## Zr2TiN in Immm, No. 71, N vacancy (V_N) diffusion, path: the easiest
ML-r2SCAN on a learned potential's paths results
migration barrier: 2.49 eV

## BaLaO(BO3) in P-31m, No. 162, Ba hopping between interstitial positions, ion charge: 2, path: the easiest
ML-r2SCAN on a learned potential's paths results
migration barrier: 0.42 eV